MnCdSe3 in Ama2 / ML-HSE06 / estimated band gap 0.00 eV
monolayer WSSe (Se side down)/Mo(110) / ML-r2SCAN+rVV10 / unrelaxed work of separation 1.35 J/m²
PaS2 in Pnma, (010) slab / ML-r2SCAN+rVV10 / surface energy 0.93 J/m2
Mn2Sr2OSe2F2 in I4/mmm, interstitial F (F_i) diffusion, ion charge: -1, path: the easiest / ML-HSE06 on a learned potential's paths / migration barrier 0.23 eV
In2IrO5 in Pnma, neutral O vacancy, O-rich / ML-r2SCAN / formation energy 2.78 eV
LaLu4In4Bi7O24 in P-1 / ML-r2SCAN / shear modulus 54 GPa
SrNi2As2O8 in R-3 / ML-r2SCAN+U (remark: without LO-TO splitting) / highest zone-center phonon frequency 901 cm-1
Ba4Sc6O13 in Iba2, (130) surface, from the bulk band edges / ML-HSE06 / ionization energy 4.81 eV
wolfram, La at infinite dilution / ML-r2SCAN / heat of solution from its element 4.82 eV
monoclinic PbTi3O7(001)/tetragonal SnO2(101) interface / ML-r2SCAN+rVV10 with HSE06 band edges / valence offset (film less substrate) 1.20 eV
Nb3Li2O6H in P-6m2 / ML-GW (G₀W₀@r2SCAN) / estimated band gap 2.20 eV
non-crystalline Ta0.94B0.06O0.73N1.14 / ML-r2SCAN with HSE06's shift (remark: a learned potential made the glass; this method failed a lab check) / estimated Tauc gap 3.06 eV